ML estimates for known or invented materials (not calculations):

ML-r2SCAN+rVV10 with HSE06 band edges gives In vacancy in BaSrIn4I8 (space group I-4) (in the growth that favours it most) (remark: further charges may be stable) a defect formation energy at the valence band maximum (q = -1) of 1.37 eV.

ML-r2SCAN gives TaV2Pt (space group #131) a Fermi-level spin polarization magnitude of 0.0 %.

ML-r2SCAN gives SrNiZn2Pt (space group #123) an interband imaginary permittivity ε″ at 3 eV of 10.3.

ML-r2SCAN gives K4Cd2BiSn (space group Amm2) a c-axis hole mass m_h,c of 2.23 mₑ.

ML-r2SCAN shifted to the HSE06 gap gives Ba2La5Si3SeN11 (space group #2) a RI (long-wavelength limit) of 2.49.

ML-r2SCAN gives Bi6Mo2TeO18 (space group #7) a modulus of elasticity of 114 GPa.

ML-r2SCAN+rVV10 gives a film of orthorhombic Ir2Si(100) on hexagonal WN(10-10), lattice match 4 a work function difference (film minus the substrate) of -0.33 eV.

ML-r2SCAN predicts that ScCr2MnN (space group #123) has a reflectance at 550 nm of 45.2 %.

ML-r2SCAN gives V4CoNi4Pt3 (space group #25) a Fermi-level spin polarization magnitude of 0.4 %.

ML-r2SCAN predicts that ZrPbCoSi (space group #216) has a Debye-averaged speed of sound of 2.32 km/s.

ML-r2SCAN gives SrRh12B6 (space group #166) an average imaginary part of the interband relative permittivity (800–2500 nm) of 44.6.

ML-r2SCAN+rVV10 gives Ca6As2OP (space group P21/c) a maximum ρλ over the transport axes of 125 ×10⁻¹⁶ Ω m².

ML-r2SCAN gives Y5In4Co (space group P4/mmm) a free-carrier plasma energy without interband screening of 3.42 eV.

ML-r2SCAN+rVV10 gives amorphous Zr26Se38Te36 (remark: a learned potential made the glass) an average CN of 3.7.

ML-r2SCAN gives La5Sc4Pt4 (space group #87) a N(E_F) of 1.06 per eV per atom.

ML-r2SCAN gives Sr8Mn23ZrO32 (space group #119) a mean atomic volume of 13.0 Å^3/atom.